A fitted model's guesses for materials that may not exist (not simulated directly).

Formula	Space group	System	Theory	Remark	Result
Fr₂Cu₂VSe₄	#21	-	ML-r2SCAN+rVV10	-	formation energy from the elements -0.9 eV atom⁻¹
Ca3SbAs	Pmmn	(102) surface, from the bulk band edges	ML-r2SCAN+rVV10	-	ionisation energy 3.2 eV
MgTi₃N₄	#12	neutral V(N) defect, at the N-rich extreme	ML-r²SCAN	-	defect formation energy 3.2 eV
Rh6IrPt5	Immm	-	ML-r²SCAN	-	formation energy from the elements 0.0 eV atom⁻¹
monolayer SnSe2 on W(100)	-	-	ML-r2SCAN+rVV10	-	unrelaxed W_sep 6.6 J/m^2
Sc₃Sn₅Te₆Se₉O₂	#36	-	ML-r2SCAN+rVV10	-	predicted energy gap 0.0 eV
HfO₂(110) (Fm3̄m)/Ag₂GeO₃(010) (P2₁2₁2₁) heterojunction	-	-	ML-r2SCAN+rVV10 with HSE06 band edges	-	barrier height for holes going from the film to the substrate -1.2 eV
ZnS(100) (F4̄3m)/Lu₂O₃(100) (Ia3̄) heterojunction	-	-	ML-r2SCAN+rVV10 with HSE06 band edges	-	barrier height for holes going from the film to the substrate 1.7 eV
Hf2SnAu	P63/mmc	neutral Au vacancy, Au-rich	ML-r²SCAN	-	defect formation energy 2.3 eV
ZnSnSb₂(110) (I4̄2d)/Ba₂SnO₄(001) (I4/mmm) heterojunction	-	-	ML-r2SCAN+rVV10 with HSE06 band edges	-	barrier height for holes going from the film to the substrate 2.7 eV
LaRuGe	#62	La–Ru exchange defect, charge: 0	ML-r²SCAN	-	antisite pair formation energy (nearby sites) 3.0 eV
BeGa₂SiN₄	#121	Ga(Be) defect	ML-r2SCAN with HSE06 band edges	further charges may be stable	donor level (+/0) above Ev 4.5 eV
NaTaO₃/KNbO₃ heterostructure, (001) orientation, at the in-plane lattice constant of SrTiO₃	-	-	an ML model of a dielectric-dependent hybrid + SOC	this method failed a lab check	barrier height for holes going from the first layer to the second layer -0.3 eV
amorphous Ge13As47Te40	-	-	ML-r2SCAN with HSE06's shift	a learned potential made the glass; this method failed a lab check	predicted Eg (Tauc) 0.7 eV
CsLaP₂S₆	#14	-	ML-HSE06	-	ε∞ 4.4
film of largely disordered AlPd on HfO₂	-	-	ML-r²SCAN	a learned potential made the glass	rigid work of separation 2.1 J/m^2
Be4SiO6	Immm	-	ML-optB86b-vdW	-	formation energy from the elements -2.8 eV atom⁻¹
As₃₁Sb₈Se₃₁Te₃₀ glass	-	-	an ML model of a learned potential	-	mass per unit volume 5.0 g cm⁻³
Sb₁₅Ge₂₁Se₃₁Te₃₃ glass	-	-	ML-r²SCAN	a learned potential made the glass	dielectric constant κ (static) 22
SrSe(100) (Fm3̄m)/CuBSe₂(110) (I4̄2d) heterojunction	-	-	ML-r2SCAN+rVV10 with HSE06 band edges	-	barrier height for holes going from the film to the substrate 0.1 eV
In₂S₃	#60	neutral V(In) defect, at the In-rich extreme	ML-r²SCAN	-	defect formation energy 4.4 eV
Sc₂TcB₂	#127	-	ML-r²SCAN	-	shear modulus 113 GPa
ordered MgTe₀.₇₅Se₀.₂₅	#215	V(Te) defect, under the most favorable growth conditions for the defect	ML-r2SCAN+rVV10 with HSE06 band edges	further charges may be stable	E_form (EF at midgap) 1.9 eV
LaGe on top of 6H-SiC(0001)	-	-	ML-r2SCAN with HSE06 band edges	this method failed a lab check	n-type Schottky barrier 0.8 eV
La₃BiAs (100)	#62	-	ML-r2SCAN+rVV10	-	surface energy σ 0.9 J/m^2
YC₆Sr₆	#71	-	ML-r²SCAN	-	bulk modulus B0 36 GPa
Er₂O₂Se(0001) (P3̄m1)/SiO₂(101̄0) (P3₂21) heterojunction, coincidence cell 4	-	-	ML-r2SCAN+rVV10 with HSE06 band edges	4f levels left out	barrier height for holes going from the film to the substrate 3.3 eV
Ba₉Sn₂PbSe₅O₁₀	#5	-	ML-r2SCAN, averaged at 300 K, over all directions	-	average effective mass of holes 3.0 m₀
C2H10Cl2Si2	P21/c	-	ML-HSE06	-	predicted energy gap 6.7 eV
Li₂Tb₂Y₁₅Fe₁₅Ni₉ (120)	#12	-	ML-RPBE	-	H adsorption energy (RPBE) -0.8 eV
TiMn₂O₄	#71	manganese vacancy (V(Mn)) diffusion, ion charge: 3, path: the easiest	ML-r2SCAN+U on a learned potential's paths	-	migration energy ΔEm 0.7 eV
NiCu₆Sn (001)	#51	-	an ML model of the study of adsorption in HSE06 (starting from r2SCAN's structures)	-	HSE06 adsorption energy of H -0.4 eV